Estimated by a model fitted to DFT

crystal; symmetry; system; theory; result
monoclinic HfO2; -; substitutional Y on the Hf site and a single Mn atom replacing Hf side by side; ML-predicted HSE06; binding energy for all-neutral constituents 1.02 eV
β-Ga2O3; C2/m; extra Co atom between lattice sites as a nearest neighbour of the Fe interstitial; ML-predicted HSE06; binding energy (attraction positive) for Co_i(+1) + Fe_i(+1) → Co_i–Fe_i(+2) -0.3 eV
monoclinic ZrO2; P21/c; Zn_Zr-Co_i complex; estimated HSE06; neutral binding energy 5.98 eV
InGaZnO4; P2/m; vacancy left by a missing Zn atom adjacent to Sn at a site normally held by Zn, an ordered alloy; ML-estimated HSE06; charge-neutral pair binding energy 5.39 eV
wurtzite AlN; -; Ti in place of one Al atom beside Ba substituting for Al; estimated HSE06; binding energy of the complex formed via Ba_Al(-1) + Ti_Al(0) → Ba_Al–Ti_Al(-1) 0.27 eV
wurtzite BeO; -; P replacing a Be atom next to interstitial Be; surrogate HSE06; binding energy of the +5 complex -3.72 eV
3C-SiC; F-43m; S_C-F_i complex; estimated HSE06; complex binding energy for total charge +1 1.11 eV
zinc-blende SiGe; F-43m; W_Si-H_i pair, an ordered alloy; surrogate HSE06; binding energy of the pair in charge state -1 0.61 eV